ML-HSE06 predicts that Li₂V₂NiPdIn₂ [#115] has a predicted electronic band gap of 0.22 eV.

ML-r²SCAN+rVV10 predicts that monolayer PdS2 on HfSiS has an unrelaxed work of adhesion of 0.29 J m-2.

ML-HSE06 predicts that CdBeSi₂N₄ [#7] has a predicted electronic band gap of 4.56 eV.

ML-r²SCAN+rVV10 with HSE06 band edges predicts that manganese replacing mercury (Mn_Hg) in Ca₁₀Be₂Hg₃Se₉S₆ [#1] (remark: further charges may be stable) has a (1+/0) CTL above the VBM of 0.38 eV.

ML-r²SCAN+rVV10 predicts that CsHfTcN₄ [#173] has a B0 of 36.3 GPa.

ML-r2SCAN predicts that cobalt dissolved at low concentration in zirconium [#194] has an impurity solution energy relative to its pure element of 1.00 eV.

ML-DD-r²SCANH gives Rb₂LiAgO₂ [#14] a predicted electronic band gap of 4.42 eV.

ML-r²SCAN and r²SCAN+rVV10 gives calcium triphosphide [#12] a static dielectric constant κ of 15.1.

ML-r²SCAN+rVV10 predicts that Ta₂MoS₆ [#176] has a heat of formation of -1.11 eV/atom.

ML-HSE06 gives tantalum replacing nitrogen (Ta_N) in Mg₃WN₄ [#31] (remark: further charges may be stable) a (1+/0) CTL above the VBM of 3.11 eV.

ML-r²SCAN+rVV10 predicts that Ca₂DyAlSBr₈ [#2] has a heat of formation of -1.99 eV/atom.

ML-r²SCAN with HSE06's shift predicts that amorphous hafnium titanium silicon oxide (Ti/(Hf+Ti+Si) = 0.22, Si/(Hf+Ti+Si) = 0.09) (remark: a learned potential made the glass; this method failed a lab check) has a predicted Eg (Tauc) of 4.34 eV.

ML-r²SCAN with HSE06's shift predicts that amorphous Ge28As13Te59 (remark: a learned potential made the glass; this method failed a lab check) has a predicted Eg (Tauc) of 0.58 eV.

ML-r2SCAN predicts that BaPdMg3 [I4mm] has a predicted electronic band gap of 0.00 eV.

ML-HSE06 with spin–orbit coupling gives a Zn₀.₆₂₅Mg₀.₃₇₅S₀.₉₃₇₅Te₀.₀₆₂₅/GaSb₀.₆₈₇₅As₀.₃₁₂₅ heterostructure, (001) orientation, at the in-plane lattice constant of In₀.₃₇₅Al₀.₆₂₅As (remark: this method failed a lab check) a valence band offset of Zn₀.₆₂₅Mg₀.₃₇₅S₀.₉₃₇₅Te₀.₀₆₂₅ with respect to GaAs₀.₃₁₂₅Sb₀.₆₈₇₅ of -1.84 eV.

ML-r²SCAN+U gives Cs₄Ni₃O₆ [#2] a heat of formation of -1.22 eV/atom.

ML-r²SCAN+rVV10 predicts that Mo (110)/MoSi₂N₄ monolayer has an unrelaxed work of adhesion of 0.87 J m-2.

ML-r²SCAN+rVV10 gives Co₃SbAs₂ [#12] a predicted electronic band gap of 0.00 eV.

ML-r2SCAN gives the BiMo₂O₆ (101) surface [#136] an electron work function of 4.46 eV.

ML-r2SCAN predicts that MgSc₂HfTe₆ [#162] has an isotropic average of the lattice thermal conductivity tensor at 300 K without isotopic disorder (phonon Boltzmann equation, r2SCAN meta-GGA) of 2.10 W/m·K.

ML-r²SCAN+rVV10 predicts that Ca₃Ag₃AtO₈ [#2] has a predicted electronic band gap of 0.26 eV.

ML-r2SCAN predicts that ScZr2Ru3 [P4/mmm] has a B0 of 181 GPa.

ML-HSE06 with spin–orbit coupling gives a GaP₀.₃₇₅As₀.₆₂₅/Al₀.₃₁₂₅In₀.₆₈₇₅P heterostructure, (001) orientation, at the in-plane lattice constant of In₀.₁₂₅Ga₀.₈₇₅As (remark: this method failed a lab check) a valence band offset of GaAs₀.₆₂₅P₀.₃₇₅ with respect to In₀.₆₈₇₅Al₀.₃₁₂₅P of 0.53 eV.

ML-r2SCAN gives Ca and Y on each other's sites in CaYPtIn2 [C2/m] (charge: 0) an antisite pair formation energy (nearby sites) of 0.18 eV.